Estimates, from a fitted model

Each compound, then its ML-estimated zero-frequency dielectric constant
Bi12ZrO20: 47.5
CsTa₀.₂₄Nb₀.₇₆O₃: 31.0
Sn3O6Br8: 7.3
Bi<sub>2</sub>MnCoO<sub>6</sub>: 28.8
SrH<sub>2</sub>Cl<sub>2</sub>O<sub>7</sub>: 6.1
FeBr: 7.4
HgZrSi<sub>3</sub>O<sub>9</sub>: 8.5
Ba0.26Sr0.74TiO3: 561
K<sub>4</sub>CaGe<sub>3</sub>O<sub>9</sub> (C2, #5): 7.8
AgBiSWO<sub>8</sub>: 27.4
Sr3SbBiO3: 18.2
ReBiO3: 46.0
Ca<sub>2</sub>CuGe<sub>2</sub>O<sub>7</sub>: 11.5
Eu<sub>6</sub>W<sub>10</sub>O<sub>39</sub>: 10.8
Sr₃BaPtO₆: 13.1
Fe<sub>0.15</sub>In<sub>1.85</sub>O<sub>3</sub>: 13.6